Estimated by a model fitted to DFT

crystal & symmetry & system & method & remark & result \\
\hline
monoclinic HfO2 & P21/c & N on O's site next to Se on O's site & ML-HSE06 & shallow levels aren't counted & +5/+3 ionization level above the VBM 1.17 eV \\
wurtzite GaN & - & P_Ga-Li_i complex & estimated HSE06 & - & binding energy at E_F = mid-gap -0.9 eV \\
cubic AlAs & - & Lu on Al's site next to a vacancy of As & ML-HSE06 & shallow levels aren't counted & +3/+1 ionization level above the VBM 0.19 eV \\
monoclinic ZrO2 & P21/c & Li on Zr's site next to Sc on Zr's site & ML-HSE06 & - & binding energy with pair and constituents neutral 0.94 eV \\
4H-SiC & - & Si vacancy and a single Cr interstitial side by side & ML-predicted HSE06 & - & complex binding energy, v_Si(-2) + Cr_i(+1) → v_Si–Cr_i(-1) 4.74 eV \\
In2O3 & - & +3 state of Bi(i), bixbyite & surrogate r2SCAN & - & migration enthalpy 1.62 eV \\
elemental silicon-I & - & complex of vanadium at an interstitial site and Se on a lattice site & estimated HSE06 & - & binding energy (positive if they attract) (Se_Si(0) + vanadium_i(0) → Se_Si–vanadium_i(0)) 1.23 eV \\
beta-gallium oxide & - & aluminum replacing gallium neighboring interstitial vanadium & estimated DFT-HSE06 & shallow levels aren't counted & trap level E$_t$ − E$_v$ (+/2+) 3.2 eV \\
GaAs & F-43m & migration of interstitial Ta, zinc-blende, charge +2 & surrogate HSE06 & - & diffusion barrier 1.88 eV \\
HfZrO4 & Pc & complex of a Sr atom occupying a Hf site and an O interstitial, an ordered alloy & ML-predicted HSE06 & shallow levels aren't counted & location of ε(+2/0) above the valence band edge 0.87 eV \\
CuAu-I ordered InGaAs2 & - & single O interstitial next to a vacancy left by a missing Ga atom, an ordered alloy & ML-HSE06 & - & binding energy (attraction positive) for v_Ga(-1) + O_i(0) → v_Ga–O_i(-1) 0.87 eV \\
α-Al2O3 & - & Be on Al's site next to F on O's site & ML-predicted HSE06 & - & neutral complex dissociation energy 7.89 eV \\